Output of a DFT surrogate for known or invented materials (not first-principles results)

When Y2V3NiO9 (space group P21/m) is calculated with ML-r²SCAN+U, the predicted electronic band gap is 0.51 eV.
We ran an ML model of a dielectric-dependent hybrid+SOC on the BaxSr1−xHfO3 (x = 0.5)/BaxSr1−xTiO3 (x = 0.5) interface, strained to La0.5Y0.5Sc0.75Lu0.25O3 (001) (remark: this method failed a lab check) and found that its conduction band offset of Ba0.5Sr0.5TiO3 with respect to Ba0.5Sr0.5HfO3 is -1.97 eV.
When amorphous Mg88Al12 oxynitride with 16% N is calculated with an ML model of a learned potential, the volumetric mass density is 2.87 g cm⁻³.
When the AlxGa1−xAs (x = 0.625)/Al0.8125Ga0.1875As0.5P0.5 interface, strained to GaAs (001) is calculated with ML-HSE06+SOC (remark: this method failed a lab check), the conduction band offset of Al0.8125Ga0.1875As0.5P0.5 with respect to Al0.625Ga0.375As is -0.34 eV.